Estimated by a model fitted to DFT

## Cmcm Pd3Te2(010) on P-6m2 WN(10-10)
estimated r²SCAN+rVV10 results
work of separation: 1.19 J/m²